Estimates, from a fitted model

# ML-estimated fundamental gap [eV]
NbIO2: 1.71
calcium magnesium chloride (Ca0.2Mg0.8Cl2): 7.35
lutetium ytterbium indium oxide (Lu0.25Yb0.75InO3): 3.65
AlIn2Te3: 0.65
NdTm3Mg2Ga2S11: 2.69
cesium lithium iodide (CsLiI2): 5.62
cobalt bismuth oxide (Co4Bi2O9) (space group Pbam): 1.00
AlBBaCl2O3: 7.06
potassium dysprosium oxide (KDyO2): 5.75
barium osmium platinum oxide (Ba3Os2PtO9): 0.94
cesium gadolinium cadmium sulfide (CsGdCdS3): 3.51
scandium bismuth iron oxide (ScBiFe2O6): 1.87
KSn3BTe8: 0.94
cadmium zinc telluride (Cd0.94Zn0.06Te): 1.54
Cs2As2FeSe6: 1.18
Cs2AgBiBr1.5I4.5: 1.99